# Properties predicted by machine learning

ML-r²SCAN gives a neutral Ga vacancy in Sr5Ce5Hf3Ga3 in P-3 (Ga-rich) a ΔM_tot of 0.13 μ_B.

ML-r²SCAN gives a neutral Sr vacancy in Sr2N2Se in I41/amd (Sr-rich) a ΔM_tot of 0.55 μ_B.

ML-r²SCAN gives neutral Va_O in ordered Si₀.₇₅Ge₀.₂₅O₂ in P1 (O-rich growth conditions) a ΔM_tot of 0.00 μ_B.

ML-r²SCAN gives neutral Va_Zr in C₂GeZr₃ in P6₃/mmc (Zr-rich growth conditions) a ΔM_tot of 0.00 μ_B.

ML-r²SCAN gives neutral Va_Sc in O₂RbSc in R-3m (Sc-rich growth conditions) a ΔM_tot of 1.57 μ_B.

ML-r²SCAN predicts that neutral Va_Sn in BLaO₅Sn in P3₁ (Sn-rich growth conditions) has a ΔM_tot of 0.04 μ_B.

ML-r2SCAN+rVV10 predicts that neutral Va_C in C₁₄H₈Cu₂Nb₆O in C2/c (C-rich growth conditions) has a ΔM_tot of 0.00 μ_B.

ML-r2SCAN+U predicts that neutral Va_Al in Al₄Cu₃SrTe₁₂ in Im-3 (Al-rich growth conditions) has a ΔM_tot of 0.00 μ_B.